Neural-network predictions for real and hypothetical materials:

According to ML-r²SCAN, CaZrV2O8 in P-3m1 has an elastic tensor component C12 of 84 GPa.
According to ML-r2SCAN+rVV10, CoSb2Te5 in P-3, No. 147 has a position of the reflectivity dip of 532 nm.
At the ML-r²SCAN level, Ti4Cr10C4N3 in P-3 shows an elastic tensor component C13 of 93 GPa.
According to ML-r²SCAN, L21 CeAu2In has an absorption cross section per particle volume (C_abs/V) for a small sphere immersed in water, 400 to 700 nm of 26.9 μm²/μm³.
According to ML-HSE06, Zn3V2O8 in P-43m, No. 215 has a sub-gap reflectivity R of 0.098.
At the ML-r²SCAN level, Y30Ga2Ni5Ag10Pd3 in Pnma shows a Fermi velocity vF (rms) of 1.68 ×10⁵ m/s.
At the ML-r2SCAN+rVV10 and r2SCAN level, BaLi2SiTe2Se2 in C2, No. 5 shows a highest figure of merit for piezoelectric energy harvesting of 1.21 GPa.
According to ML-r²SCAN, Sn2PtAu4 in C2/m, No. 12 has an imaginary dielectric function ε2 (interband only) at 1 eV of 45.0.